Task: estimate the ML-r2SCAN result for Al5 Mn3 in Cmmm, #65.
Answer: interband part of Im ε(ω) at a photon energy of 0.5 eV 58

Q: What does ML-r2SCAN give for In9Re8Au3 in P63/mmc?
A: The interband part of Im ε(ω) at a photon energy of 0.5 eV is 68.

Q: What does ML-r2SCAN give for Ag8 B1 Ni1 Pd3 Si2 in C2/m, #12?
A: The interband part of Im ε(ω) at a photon energy of 0.5 eV is 77.

Q: What does ML-r²SCAN+rVV10 give for B1 C35 N2 in Cm, #8?
A: The interband part of Im ε(ω) at a photon energy of 0.5 eV is 6.7.

Q: What does ML-r2SCAN give for Ca2 In3 La2 in C2/m, #12?
A: The interband part of Im ε(ω) at a photon energy of 0.5 eV is 51.

Task: estimate the ML-r2SCAN result for Ba2 Ni1 Sn3 in Cm, #8.
Answer: interband part of Im ε(ω) at a photon energy of 0.5 eV 33.6

Task: estimate the ML-r2SCAN result for Gd1 Pt1 in Pm-3m, #221.
Answer: interband part of Im ε(ω) at a photon energy of 0.5 eV 15.0

Task: estimate the ML-r2SCAN result for Cu3 Y1 in Pmmn, #59.
Answer: interband part of Im ε(ω) at a photon energy of 0.5 eV 81

Q: What does ML-r2SCAN give for Ca3LaPt4 in P4/mmm?
A: The interband part of Im ε(ω) at a photon energy of 0.5 eV is 17.9.

Task: estimate the ML-r2SCAN result for V3Pt in R-3m.
Answer: interband part of Im ε(ω) at a photon energy of 0.5 eV 99

Task: estimate the ML-r2SCAN result for Ba1 Cu1 Rh2 in R-3m, #166.
Answer: interband part of Im ε(ω) at a photon energy of 0.5 eV 38.3

Task: estimate the ML-r2SCAN result for Cu2 Se2 Tl1 in I4/mmm, #139.
Answer: interband part of Im ε(ω) at a photon energy of 0.5 eV 14.1

Task: estimate the ML-r2SCAN result for Ag5 Ir5 Mg7 Si2 Y4 in P2_1/m, #11.
Answer: interband part of Im ε(ω) at a photon energy of 0.5 eV 85

Q: What does ML-r2SCAN give for Ni3 Rh4 Sc1 in I4/mmm, #139?
A: The interband part of Im ε(ω) at a photon energy of 0.5 eV is 124.

Task: estimate the ML-r²SCAN+U result for Mo4 Ni3 O12 in Im-3, #204.
Answer: interband part of Im ε(ω) at a photon energy of 0.5 eV 21.1

Task: estimate the ML-r²SCAN+rVV10 result for Co1 O1 Te1 in P3m1, #156.
Answer: interband part of Im ε(ω) at a photon energy of 0.5 eV 26.2

Task: estimate the ML-r²SCAN+rVV10 result for Au1 Li2 in R-3m, #166.
Answer: interband part of Im ε(ω) at a photon energy of 0.5 eV 30.4

Q: What does ML-r2SCAN give for Al1 Y4 Zn3 in Pmm2, #25?
A: The interband part of Im ε(ω) at a photon energy of 0.5 eV is 56.

Task: estimate the ML-r2SCAN result for Sc3Ge7 in Cmmm.
Answer: interband part of Im ε(ω) at a photon energy of 0.5 eV 99

Task: estimate the ML-r2SCAN result for Co1 Nb1 Pt1 V1 in Pmmm, #47.
Answer: interband part of Im ε(ω) at a photon energy of 0.5 eV 71

Task: estimate the ML-r2SCAN result for I1 Ni4 Zr1 in F-43m, #216.
Answer: interband part of Im ε(ω) at a photon energy of 0.5 eV 36.1

Task: estimate the ML-r2SCAN result for Cu1 Sb3 Sr2 Ta4 in P-4m2, #115.
Answer: interband part of Im ε(ω) at a photon energy of 0.5 eV 27.1

Q: What does ML-r2SCAN give for Ca2 Ge2 Pd5 Sn1 in P4/mbm, #127?
A: The interband part of Im ε(ω) at a photon energy of 0.5 eV is 69.

Q: What does ML-r2SCAN give for Ge2 Ir1 Ni1 in P2_1/m, #11?
A: The interband part of Im ε(ω) at a photon energy of 0.5 eV is 20.8.

Task: estimate the ML-r2SCAN result for Au8 Ca1 Sr1 Zn6 in I4/mmm, #139.
Answer: interband part of Im ε(ω) at a photon energy of 0.5 eV 105

Task: estimate the ML-r2SCAN result for Ir2 Pd1 Zn1 in P4/mmm, #123.
Answer: interband part of Im ε(ω) at a photon energy of 0.5 eV 111

Q: What does ML-r2SCAN give for Al8 Co4 Hf2 Sn1 Zn2 in P4/mmm, #123?
A: The interband part of Im ε(ω) at a photon energy of 0.5 eV is 58.

Task: estimate the ML-r2SCAN result for Ca1 Cu3 Ga2 in Cmmm, #65.
Answer: interband part of Im ε(ω) at a photon energy of 0.5 eV 66

Task: estimate the ML-r2SCAN result for Ca1 Pt4 Zn8 in I4/mmm, #139.
Answer: interband part of Im ε(ω) at a photon energy of 0.5 eV 90

Task: estimate the ML-r2SCAN result for Fe1 Ir1 Ta1 in I4mm, #107.
Answer: interband part of Im ε(ω) at a photon energy of 0.5 eV 44.7

Task: estimate the ML-r2SCAN result for Ni6 Ru1 Tc1 in Fmmm, #69.
Answer: interband part of Im ε(ω) at a photon energy of 0.5 eV 147

Q: What does ML-r2SCAN give for CoAg2B in Cm?
A: The interband part of Im ε(ω) at a photon energy of 0.5 eV is 60.